Crystal & Space group & System & Functional & Remark & Result \\
\hline
Nb₃Ga₂/Si(110) stack, with interfacial S & - & - & ML-r2SCAN with HSE06 band edges & this method failed a lab check & n-type Schottky barrier height 0.32 eV \\
δ-Ni₂Si(101)/cubic GaAs(110) stack & - & - & ML-r2SCAN+rVV10 & this method failed a lab check & ideal work of separation 1.82 J m-2 \\
Zn2YV3O11 & P21/c & - & ML-DFT (r2SCAN) & - & effective mass of electrons 7.0 m0 \\
Zr₃Ir/BeTe(001) stack & - & - & ML-r2SCAN with HSE06 band edges & this method failed a lab check & n-type Schottky barrier height 1.62 eV \\
SrMoO₃ & P2₁/c, #14 & - & ML-r2SCAN+U and HSE06 & - & static relative permittivity 24.4 \\
Ca₂Ni₂AsP & P-6m2, #187 & - & ML-DFT (r2SCAN) & - & formation energy -0.97 eV per atom \\
K₂ZnO₂(112) slab & I4/mmm, #139 & from the bulk band edges & ML-r2SCAN+U & - & ionization energy 3.48 eV \\
CaBeO₂ & I-42d, #122 & - & ML-DFT (r2SCAN) & - & direction-averaged phonon thermal conductivity of the isotopically pure crystal at room temperature from the Boltzmann transport equation with r2SCAN 6.5 W/mK \\
HfNb2Ti & Fm-3m & (331) surface & ML-DFT (r2SCAN) & - & E_vac − EF 3.84 eV \\
junction between NaTaO₃ and Ba₀.₅Sr₀.₅Sn₀.₅Ti₀.₅O₃ on a (001) SrTiO₃ substrate & - & - & an ML model of a dielectric-dependent hybrid + SOC & this method failed a lab check & valence band offset Ev(NaTaO₃) − Ev(Ba₀.₅Sr₀.₅Sn₀.₅Ti₀.₅O₃) -0.04 eV \\
In0.5625Ga0.4375As/Al0.3125Ga0.6875As0.8125P0.1875 on GaAs(110) & - & - & ML-HSE06 + SOC & this method failed a lab check & valence band offset Ev(In₀.₅₆₂₅Ga₀.₄₃₇₅As) − Ev(Al₀.₃₁₂₅Ga₀.₆₈₇₅As₀.₈₁₂₅P₀.₁₈₇₅) 0.50 eV \\
amorphous Ga₀.₆₇Ba₀.₃₃O₀.₇₂₄N₀.₄₀₇ & - & - & ML-r2SCAN with HSE06's shift & a learned potential made the glass; this method failed a lab check & predicted Tauc band gap 2.84 eV \\
BaMg2(CO3)2F2 & I41md & O on F's site & ML-r2SCAN with HSE06 band edges & further charges may be stable & (+/0) CTL above the VBM 0.33 eV \\
Sr₃Si₂ & P4₃2₁2, #96 & - & ML-DFT (r2SCAN) & - & effective mass of electrons 1.23 m0 \\
Hf3TiO8 & P-1 & Br on O's site & ML-hybrid DFT (HSE06) & further charges may be stable & (+/0) CTL above the VBM 3.62 eV \\
CsAsSe2 & Pbca & Sb on As's site & ML-r2SCAN+rVV10 with HSE06 band edges & further charges may be stable & (0/−) CTL above the VBM 1.66 eV \\
ZrMg & P-6m2, #187 & - & ML-DFT (r2SCAN) & - & formation energy 0.04 eV per atom \\
Cs₃Y₂PuTe₆ & C2/m, #12 & - & ML-r2SCAN+rVV10 & - & predicted VBM–CBM gap 0.85 eV \\
Na3Li5Se4O16 & P-1 & neutral O vacancy, O-rich & ML-DFT (r2SCAN) & - & formation enthalpy 1.22 eV \\
C₁₂H₁₄N₂O₅(010) slab & Pnc2, #30 & - & ML-r2SCAN+rVV10 & - & ionization energy 5.48 eV \\
bcc Ta(100)/tetragonal Ga₂AsP(112) [zincblende (110)] & - & - & ML-r2SCAN+rVV10 with HSE06 band edges & this method failed a lab check & n-type Schottky barrier height 1.07 eV \\
MgHg₄S₅ & I-4m2, #119 & one mercury and one magnesium atom with their lattice sites swapped, charge: 0 & ML-r2SCAN+rVV10 & - & close anti-site pair energy -0.06 eV \\
Sc₄Ge₃Sb & Cmmm, #65 & - & ML-DFT (r2SCAN) & - & bulk modulus 83 GPa \\
amorphous Si₀.₆₂Al₀.₃₈O₁.₀₆₁N₀.₄₉₉ & - & - & an ML model of a learned potential & - & mass density (ρ) 2.72 g/cm3 \\
NaLaHg2Hf4O12 & Imm2 & - & ML-r2SCANh & - & static relative permittivity 50.7 \\
amorphous Co₆₈B₂₄Al₈ & - & - & ML-DFT (r2SCAN) & a learned potential made the glass & formation energy E_f -0.04 eV per atom \\
Sr₃InTe₂PdO₁₀ & C2/c, #15 & - & ML-r2SCAN+U and HSE06 & - & static relative permittivity 15.1 \\
Zr & P63/mmc & dilute S solute & ML-DFT (r2SCAN) & - & solution energy relative to the elemental solute -1.31 eV \\
MoZn₃(210) slab & Pm-3m, #221 & - & ML-DFT (r2SCAN) & - & E_vac − EF 4.35 eV \\
junction between In₀.₁₈₇₅Al₀.₈₁₂₅As₀.₃₇₅Sb₀.₆₂₅ and Al₀.₇₅Ga₀.₂₅As₀.₃₁₂₅Sb₀.₆₈₇₅ on a (001) In₀.₂₃₂Ga₀.₇₆₈As substrate & - & - & ML-HSE06 + SOC & this method failed a lab check & valence band offset Ev(In₀.₁₈₇₅Al₀.₈₁₂₅As₀.₃₇₅Sb₀.₆₂₅) − Ev(Al₀.₇₅Ga₀.₂₅As₀.₃₁₂₅Sb₀.₆₈₇₅) -0.03 eV \\
largely disordered Pb₃Ti/a-HfO₂ & - & - & ML-DFT (r2SCAN) & a learned potential made the glass; this method failed a lab check & EWF 3.83 eV \\
ScO(IO₃) & Pnma, #62 & - & ML-DFT (r2SCAN) & - & predicted VBM–CBM gap 3.89 eV \\